Rough figures, taken from calculations and perturbed at random

With approximate HSE06 hybrid DFT, we obtain for Cu on Ga's site next to O on As's site in zinc-blende GaAs (F-43m) a binding energy (Fermi level at the valence band maximum, positive means attraction) of 0.67 eV.
With approximate HSE06 hybrid DFT, we obtain for the fluorine-lanthanum pair (FO–LaAl) in α-alumina a (1+/1-) defect level below the bottom of the conduction band of 1 eV.
With approximate HSE06 hybrid DFT, we obtain for the chlorine-fluorine pair (ClO–FO) in wurtzite zinc oxide a binding energy (neutral defects, positive means attraction) of -0.52 eV.
With approximate HSE06 hybrid DFT, we obtain for Ga on Al's site next to Zr on Al's site in wurtzite AlN (P63mc) a binding energy (Ga(Al)[0] + Zr(Al)[0] -> (Ga(Al)-Zr(Al))[0], positive means attraction) of 0.07 eV.